Estimates, from a fitted model

# ML-estimated high-frequency dielectric constant; ML-estimated formation enthalpy [eV/atom]; ML-estimated atomic volume Ω [Å³]; ML-estimated total thermal conductivity [W/(cm K)]
Ba9Mg3Ag4Hg2S16 | 5.4, -1.62, 26, 0.0057
CsZnF3 | 2.2, -2.86, 17.1, 0.0201
Dy6Al2PbS13 | 6.5, -1.93, 22, 0.0089
SnNCl [R-3m, #166] | 4.6, -0.52, 18.8, 0.086
RbFe(WO4)2 | 3.5, -2.12, 17.2, 0.0239
CrGaS3 | 6.6, -0.92, 20, 0.0305
Co2W2Cl2O5 | 4.5, -1.63, 15.3, 0.0396
AgAsSiO5 | 3.1, -1.84, 12.1, 0.0235
Sc2Cu12N7 | 10, -0.14, 11.7, 0.0374
TbScS3 | 7.1, -2.28, 21, 0.0150
ScSnSbO6 | 3.9, -2.42, 11.7, 0.192
Ba0.8Ca0.2Cd2Sb2 | 15, -0.58, 31, 0.0114
Cd2Si | 17, 0.02, 22, 0.074
LiTi1.82Fe0.18O4 | 4.7, -3.04, 10.7, 0.0292
B0.05Ga0.95N | 5.1, -0.73, 11.2, 0.342
GdZn6Se8 | 6.6, -1.01, 23, 0.0183
DyGaS3 | 5.9, -1.64, 22, 0.0152
CsGe3Br13 | 3.5, -0.91, 36, 0.0052
Hf0.8Y0.2O1.909 | 4.3, -3.86, 12.0, 0.0214
Cd0.82Zn0.18Se | 6.2, -0.74, 27, 0.0314
Rb2Te5 | 11, -0.56, 39, 0.0073
Er3Zn2Br9I4 | 3.7, -1.66, 35, 0.0065
Tl0.99Cs0.01Cl | 4.8, -1.08, 30, 0.0058
MgSc4Si4O15 | 3.2, -3.52, 11.3, 0.053